Estimates, from a fitted model

For each compound: ML-estimated formation enthalpy per atom [eV/atom]; ML-estimated thermal expansion coefficient [10⁻⁶/K]; ML-estimated thermal conductivity κ [W/(m K)]
silver chloroplatinate, -0.63 29 0.66
PrVS4, -1.45 11 1.5
Cs2AgPdPb2Br9, -1.10 30 0.27
Ba3Ir4, -0.28 13 3.7
Rb8GeS6, -1.26 30 0.72
orthorhombic RbHgBr3 (Pnma, no. 62), -1.19 34 0.34
Al2CuAg, -0.12 18 74
LiNi3, -0.08 15 64
diphosphorus trisulfide, -0.25 26 2.9
SmNb2, 0.02 8 11
F6K2Fe (Fm-3m), -2.68 30 1.6
ScNi3, -0.43 12 27
Rb2CeCl6, -2.30 29 1.0
TbCoSe3, -1.19 13 1.4
NaNdH3BP2O10, -2.47 16 1.4
tetragonal KAgSe2 (I-42d, no. 122), -0.62 28 0.63